The following values are all machine-learning estimates of the named functional's results, rather than calculations or measurements. Some random noise has been added.

When phosphorus occupying one Si site at the buried interface of NiGe (MnP type)-covered SiGe(110) (remark: an idealized interface) is treated with estimated DFT-r2SCAN, the bulk-to-interface transfer energy (dopant energy at the best interface site minus that in the semiconductor) is -1.5 eV.
In estimated DFT-r2SCAN, the interface segregation energy (referenced to the dopant inside the semiconductor, negative if the best interface site attracts it) associated with substitutional boron at the Ge(001) face beneath a layer of YGe (remark: an idealized interface) is -1.0 eV.
Modelling one scandium atom in an interstitial position at the Si(001) face beneath a layer of La5Si3 (remark: an idealized interface) with estimated DFT-r2SCAN, one finds that the interfacial dopant segregation energy is -1.8 eV.
The estimated DFT-r2SCAN number for the bulk-to-interface transfer energy (dopant energy at the best interface site minus that in the semiconductor) of the sodium interstitial at the plane of contact between NiSi2 and SiGe(110) (remark: an idealized interface) is -0.6 eV.
The table lists the estimated DFT-r2SCAN interfacial segregation energy (energy at the preferred interface site, taking the semiconductor interior as zero) for boron at a site normally held by Si placed at the V3Sn-on-Si(110) interface (remark: an idealized interface) as about -1.15 eV.
Property: interfacial segregation energy (energy at the preferred interface site, taking the semiconductor interior as zero); system: the P_Si substitutional defect at the Zn/Si(110) interface (remark: an idealized interface); estimated DFT-r2SCAN value: -1.0 eV.
For reference, the estimated DFT-r2SCAN segregation energy (best interface site versus semiconductor bulk, negative values favour pile-up) for bismuth occupying one Si site at the boundary between Si(001) and a film of YPd3 (remark: an idealized interface) is -1.5 eV.
The estimated DFT-r2SCAN segregation energy (energy change on moving the dopant from inside the semiconductor to its most stable interface site) for an interface between Ti2AlN (MAX phase) and Si(001) containing a single tin atom replacing Si (remark: an idealized interface) is about -0.2 eV.
We report the estimated DFT-r2SCAN segregation energy (negative when the best interface site is more stable than a site inside the semiconductor) for the amorphous Al2O3/Si(001) interface with an extra chromium atom between lattice sites (remark: an idealized interface; a learned potential made the glass) as -0.3 eV.
Result for a single arsenic atom replacing Ge at the interface of amorphous Tm0.9Zn0.1O1.45 on Ge(001) (remark: an idealized interface; a learned potential made the glass), estimated DFT-r2SCAN level, segregation energy (energy change on moving the dopant from inside the semiconductor to its most stable interface site): -0.59 eV.
